# Machine-learning estimates for real and hypothetical materials (not simulated directly)

## YCo₉Sn₂ (space group #141)
ML-r²SCAN results
predicted band gap: 0.00 eV